README: all listed values are machine-learned estimates of what the stated method would give and should not be cited as calculations or measurements. Some random noise has been added.

The short answer is that the surrogate HSE06 binding energy (energy released when two neutral defects form a neutral pair) for a complex of the Nb_i defect and an interstitial Cu atom at nearest-neighbour separation in 4H-SiC is 1.27 eV.
Property: neutral-state binding energy; system: the 1NN complex of one Ni atom in an interstitial position with N at an interstitial site in CeO2; surrogate HSE06 value: 2.6 eV.
Within surrogate HSE06, the neutral binding energy (referenced to the two isolated neutral defects, positive if pairing is favoured) for the B interstitial and the Te_O substitutional defect on neighbouring sites in Al2O3 (C2/m) comes to about -0.7 eV.
Q: What is the surrogate HSE06 binding energy (separated minus paired, all defects neutral) for C substituting for O and an interstitial Ag atom on neighbouring sites in rock-salt MgO? A: 5.4 eV.
Modelling substitutional Cu on the Si site with O on the C sublattice as its nearest neighbour in SiC (P63mc) with surrogate HSE06, one finds that the neutral complex binding energy is 4.3 eV.
Going by surrogate HSE06, the pair binding energy (energy of the isolated neutral defects minus that of the neutral pair) for an interstitial O atom immediately neighbouring the F_S substitutional defect in WS2 (P63/mmc) should be about 1.3 eV.
What does surrogate HSE06 give for the binding energy (drop in energy from two distant neutral defects to one neutral pair) of the Zr adatom immediately neighbouring As substituting for Mo in monolayer MoTe2? 2.85 eV.
Modelling a complex of the Mo_i defect and Sc substituting for Si at nearest-neighbour separation in hafnon, HfSiO4 (remark: all defects neutral) with surrogate HSE06, one finds that the pairwise binding energy is 6.3 eV.
Within surrogate HSE06, the pairwise binding energy for a vacant Ge site in GeO2 (P3121) after capturing an extra Sc atom between lattice sites (remark: all defects neutral) comes to about 9.8 eV.
For substitutional In on the Ga site paired with the Cu_i defect at nearest-neighbour distance in β-Ga2O3, we find the surrogate HSE06 pair binding energy (neutral charge states, negative if unbound) to be 0.6 eV.
With the surrogate HSE06 functional, the neutral binding energy (referenced to the two isolated neutral defects, positive if pairing is favoured) for an interstitial Sc atom paired with one Li atom in an interstitial position at nearest-neighbour distance in cubic BN works out to about 2.03 eV.
This section concerns the nearest-neighbour pair of Bi on the S sublattice and one Ta atom in an interstitial position in bulk 2H-MoS2, whose defect binding energy (pair and separate parts all uncharged, positive means bound) in surrogate HSE06 is 0.9 eV.
The neutral complex binding energy for Zn at a site normally held by Mo in the first coordination shell of one F atom in place of a host Se atom in monolayer MoSe2, according to surrogate HSE06, is 2.4 eV.
Here the binding energy (neutral pair relative to its separate neutral parts, positive if bound) for one Co atom in place of a host W atom as a nearest neighbour of the F adatom in monolayer WSe2 is given by surrogate HSE06 as about 1.5 eV.
In the case of the centre in quartz-type GeO2 resulting from the capture of an extra Ru atom between lattice sites by a vacancy left by a missing O atom, the binding energy (cost of moving the two defects far apart, all species neutral) from surrogate HSE06 is about 2.7 eV.
Within the surrogate HSE06 approximation, the binding energy (cost of moving the two defects far apart, all species neutral) for the Sc_Y substitutional defect immediately neighbouring an interstitial Au atom in bixbyite Y2O3 takes the value about 1.0 eV.
Using surrogate HSE06, we find that the binding energy (cost of moving the two defects far apart, all species neutral) for a pair of adjacent defects in monolayer MoSe2 comprising substitutional Si on the Se site and one N atom adsorbed on the sheet is 2.63 eV.
In the case of an interstitial Li atom adjacent to Fe at an interstitial site in bulk hexagonal BN (remark: all defects neutral), the pair binding energy from surrogate HSE06 is about 1.89 eV.
